Properties predicted by machine learning for possibly hypothetical materials (not first-principles results)

When Cs3Bi2Br9 (P-1) is calculated with ML-r2SCAN+rVV10 shifted to the HSE06 gap, the ideal solar cell efficiency for a 0.5 μm thick absorber with direct absorption only is 1.3 %. We ran ML-r2SCAN+rVV10 on hexagonal chromium aluminum carbide (0001)/hexagonal molybdenum ditelluride (0001) and found that its shortest interatomic distance across the interface is 2.53 Å. When silica (110) [I-42d]/NaGaF4 (010) [Cmcm] is calculated with ML-r2SCAN+rVV10, the interface dipole potential is 2.99 eV. When AuTh3Ca7N5 (Pmc21, orthorhombic) is calculated with ML-r2SCAN+rVV10, the density is 5.71 g/cm3. We ran ML-r2SCAN + spin-orbit coupling on VTl2SeS2 (C2/m, monoclinic) and found that its valence-band spin-splitting energy is 0.00 meV. We ran ML-r2SCAN shifted to the HSE06 gap on YSb15O24 (Pm, monoclinic) and found that its direct-transition absorption coefficient α(589 nm) is 0.0 per μm. We ran ML-r2SCAN+U shifted to the HSE06 gap on Li2NiPO4F (Pnma, orthorhombic) and found that its estimated E_onset − E_g is 0.125 eV. When Zn vacancy in Ag14Zn2Te9 (P-1) (in the growth that favours it most) is calculated with ML-r2SCAN+rVV10 with HSE06 band edges (remark: further charges may be stable), the formation energy in the 0 charge state with the Fermi level at the valence band maximum is 0.45 eV.